Values estimated by a neural network:

With an ML model of a dielectric-dependent hybrid + SOC, we obtain for the CaxPb1−xHfO3 (x = 0.5)/LaScO3 heterojunction, strained to Sr0.5Pb0.5HfO3 (001) (remark: this method failed a lab check) a conduction band discontinuity ΔEc (positive if higher in LaScO3) of 0.7 eV.
Calculations on the KxAg1−xTaO3 (x = 0.5)/SrxPb1−xHfO3 (x = 0.5) heterojunction, strained to BiAl0.25Sc0.75O3 (001) with an ML model of a dielectric-dependent hybrid + SOC (remark: this method failed a lab check) yield a conduction band discontinuity ΔEc (positive if higher in Sr0.5Pb0.5HfO3) of 1.2 eV.
With an ML model of a dielectric-dependent hybrid + SOC, we obtain for the BiAlxLu1−xO3 (x = 0.25)/LaAlxSc1−xO3 (x = 0.25) heterojunction, strained to Ba0.5Sr0.5TiO3 (001) (remark: this method failed a lab check) a conduction band discontinuity ΔEc (positive if higher in LaAl0.25Sc0.75O3) of 1.9 eV.
With an ML model of a dielectric-dependent hybrid + SOC, we obtain for the SrHfO3/KNbO3 heterojunction, strained to SrTiO3 (001) (remark: this method failed a lab check) a conduction band discontinuity ΔEc (positive if higher in KNbO3) of -3.1 eV.
With an ML model of a dielectric-dependent hybrid + SOC, we obtain for the AgTaO3/NaNbxSb1−xO3 (x = 0.75) heterojunction, strained to LaGa0.75Sc0.25O3 (001) (remark: this method failed a lab check) a conduction band discontinuity ΔEc (positive if higher in NaNb0.75Sb0.25O3) of -0.4 eV.
Calculations on the SrZrxHf1−xO3 (x = 0.5)/BaxPb1−xHfO3 (x = 0.5) heterojunction, strained to PrScO3 (001) with an ML model of a dielectric-dependent hybrid + SOC (remark: this method failed a lab check) yield a conduction band discontinuity ΔEc (positive if higher in Ba0.5Pb0.5HfO3) of -1.1 eV.
With an ML model of a dielectric-dependent hybrid + SOC, we obtain for the BaTiO3/SrxPb1−xZrO3 (x = 0.5) heterojunction, strained to SrZrO3 (001) (remark: this method failed a lab check) a conduction band discontinuity ΔEc (positive if higher in Sr0.5Pb0.5ZrO3) of 1.7 eV.
Calculations on the BaSnO3/CaTixGe1−xO3 (x = 0.75) heterojunction, strained to BiScO3 (001) with an ML model of a dielectric-dependent hybrid + SOC (remark: this method failed a lab check) yield a conduction band discontinuity ΔEc (positive if higher in CaTi0.75Ge0.25O3) of 0.9 eV.
Calculations on β-In0.25Ga1.75O3/β-Al0.75In0.5Ga0.75O3 on β-Al0.75Ga1.25O3(010) with an ML model of a dielectric-dependent hybrid + SOC (remark: this method failed a lab check) yield a conduction band discontinuity ΔEc (positive if higher in β-Al0.75In0.5Ga0.75O3) of 0.2 eV.
Calculations on the YInO3/PbHfxTi1−xO3 (x = 0.25) heterojunction, strained to NdScO3 (001) with an ML model of a dielectric-dependent hybrid + SOC (remark: this method failed a lab check) yield a conduction band discontinuity ΔEc (positive if higher in PbHf0.25Ti0.75O3) of -1.6 eV.
With an ML model of a dielectric-dependent hybrid + SOC, we obtain for the BaxCa1−xZrO3 (x = 0.5)/La0.5Bi0.5In0.5Y0.5O3 heterojunction, strained to PbZr0.75Sn0.25O3 (001) (remark: this method failed a lab check) a conduction band discontinuity ΔEc (positive if higher in La0.5Bi0.5In0.5Y0.5O3) of -0.2 eV.
With an ML model of a dielectric-dependent hybrid + SOC, we obtain for Ba0.5Pb0.5Hf0.5Ti0.5O3/Sr0.5Pb0.5Sn0.25Ti0.75O3 on LaInO3(001) (remark: this method failed a lab check) a conduction band discontinuity ΔEc (positive if higher in Sr0.5Pb0.5Sn0.25Ti0.75O3) of -0.7 eV.
With an ML model of a dielectric-dependent hybrid + SOC, we obtain for the KNbO3/LaScxY1−xO3 (x = 0.5) heterojunction, strained to SrHf0.75Ti0.25O3 (001) (remark: this method failed a lab check) a conduction band discontinuity ΔEc (positive if higher in LaSc0.5Y0.5O3) of 3.5 eV.
Calculations on the SrZrxSn1−xO3 (x = 0.25)/KNbO3 heterojunction, strained to Ba0.5Ca0.5HfO3 (001) with an ML model of a dielectric-dependent hybrid + SOC (remark: this method failed a lab check) yield a conduction band discontinuity ΔEc (positive if higher in KNbO3) of -1.8 eV.
Calculations on the AgNbO3/YScO3 heterojunction, strained to LaInO3 (001) with an ML model of a dielectric-dependent hybrid + SOC (remark: this method failed a lab check) yield a conduction band discontinuity ΔEc (positive if higher in YScO3) of 3.3 eV.
Calculations on the β-AlxIn1−xGaO3 (x = 0.5)/β-Al0.25In0.25Ga1.5O3 heterojunction, strained to β-In0.25Ga1.75O3 (010) with an ML model of a dielectric-dependent hybrid + SOC (remark: this method failed a lab check) yield a conduction band discontinuity ΔEc (positive if higher in β-Al0.25In0.25Ga1.5O3) of 0.1 eV.
With an ML model of a dielectric-dependent hybrid + SOC, we obtain for β-Al0.75In0.25GaO3/β-Al0.75Ga1.25O3 on β-Al0.25In0.25Ga1.5O3(010) (remark: this method failed a lab check) a conduction band discontinuity ΔEc (positive if higher in β-Al0.75Ga1.25O3) of 0.2 eV.
Calculations on the KxNa1−xTaO3 (x = 0.5)/LaAlxIn1−xO3 (x = 0.25) heterojunction, strained to BaSnO3 (001) with an ML model of a dielectric-dependent hybrid + SOC (remark: this method failed a lab check) yield a conduction band discontinuity ΔEc (positive if higher in LaAl0.25In0.75O3) of 1.6 eV.
Calculations on the β-(AlxGa1−x)2O3 (x = 0.25)/β-In2O3 heterojunction, strained to β-Al0.25In0.25Ga1.5O3 (010) with an ML model of a dielectric-dependent hybrid + SOC (remark: this method failed a lab check) yield a conduction band discontinuity ΔEc (positive if higher in β-In2O3) of -1.8 eV.
With an ML model of a dielectric-dependent hybrid + SOC, we obtain for the β-(AlxGa1−x)2O3 (x = 0.25)/β-Al1.25In0.25Ga0.5O3 heterojunction, strained to β-In0.25Ga1.75O3 (001) (remark: this method failed a lab check) a conduction band discontinuity ΔEc (positive if higher in β-Al1.25In0.25Ga0.5O3) of 0.3 eV.
Calculations on β-Al2O3/β-Al0.75Ga1.25O3 on β-Al1.25In0.25Ga0.5O3(001) with an ML model of a dielectric-dependent hybrid + SOC (remark: this method failed a lab check) yield a conduction band discontinuity ΔEc (positive if higher in β-Al0.75Ga1.25O3) of -1.2 eV.
With an ML model of a dielectric-dependent hybrid + SOC, we obtain for BaHf0.75Ge0.25O3/BiAlO3 on PrScO3(001) (remark: this method failed a lab check) a conduction band discontinuity ΔEc (positive if higher in BiAlO3) of -2.3 eV.
Calculations on Ba0.5Sr0.5ZrO3/CaZr0.75Hf0.25O3 on Sr0.5Pb0.5Zr0.5Sn0.5O3(001) with an ML model of a dielectric-dependent hybrid + SOC (remark: this method failed a lab check) yield a conduction band discontinuity ΔEc (positive if higher in CaZr0.75Hf0.25O3) of 0.6 eV.
With an ML model of a dielectric-dependent hybrid + SOC, we obtain for the NaTaO3/SrSnxTi1−xO3 (x = 0.25) heterojunction, strained to LaScO3 (001) (remark: this method failed a lab check) a conduction band discontinuity ΔEc (positive if higher in SrSn0.25Ti0.75O3) of -0.2 eV.
With an ML model of a dielectric-dependent hybrid + SOC, we obtain for β-Al0.75Ga1.25O3/β-Al0.75In0.5Ga0.75O3 on β-Al1.25In0.5Ga0.25O3(001) (remark: this method failed a lab check) a conduction band discontinuity ΔEc (positive if higher in β-Al0.75In0.5Ga0.75O3) of -0.5 eV.
With an ML model of a dielectric-dependent hybrid + SOC, we obtain for the AgSbO3/KTaO3 heterojunction, strained to BaHf0.25Ti0.75O3 (001) (remark: this method failed a lab check) a conduction band discontinuity ΔEc (positive if higher in KTaO3) of 2.0 eV.
With an ML model of a dielectric-dependent hybrid + SOC, we obtain for the LaAlxLu1−xO3 (x = 0.5)/BaxSr1−xZrO3 (x = 0.5) heterojunction, strained to NdScO3 (001) (remark: this method failed a lab check) a conduction band discontinuity ΔEc (positive if higher in Ba0.5Sr0.5ZrO3) of -1.7 eV.
With an ML model of a dielectric-dependent hybrid + SOC, we obtain for the LaAlxIn1−xO3 (x = 0.25)/Sr0.5Pb0.5Hf0.75Ti0.25O3 heterojunction, strained to SrSnO3 (001) (remark: this method failed a lab check) a conduction band discontinuity ΔEc (positive if higher in Sr0.5Pb0.5Hf0.75Ti0.25O3) of -1.2 eV.
Calculations on the Na0.5Ag0.5Ta0.5Nb0.5O3/LaAlO3 heterojunction, strained to K0.5Ag0.5Ta0.75Sb0.25O3 (001) with an ML model of a dielectric-dependent hybrid + SOC (remark: this method failed a lab check) yield a conduction band discontinuity ΔEc (positive if higher in LaAlO3) of 1.8 eV.
Calculations on the β-Al0.25In0.25Ga1.5O3/β-(AlxGa1−x)2O3 (x = 0.375) heterojunction, strained to β-Al0.75Ga1.25O3 (−201) with an ML model of a dielectric-dependent hybrid + SOC (remark: this method failed a lab check) yield a conduction band discontinuity ΔEc (positive if higher in β-Al0.75Ga1.25O3) of 0.5 eV.
Calculations on LaAl0.75Sc0.25O3/Sr0.5Pb0.5TiO3 on La0.5Y0.5ScO3(001) with an ML model of a dielectric-dependent hybrid + SOC (remark: this method failed a lab check) yield a conduction band discontinuity ΔEc (positive if higher in Sr0.5Pb0.5TiO3) of -2.4 eV.
With an ML model of a dielectric-dependent hybrid + SOC, we obtain for the LaxY1−xInO3 (x = 0.5)/Ba0.5Sr0.5Hf0.25Ti0.75O3 heterojunction, strained to SrTiO3 (001) (remark: this method failed a lab check) a conduction band discontinuity ΔEc (positive if higher in Ba0.5Sr0.5Hf0.25Ti0.75O3) of -1.5 eV.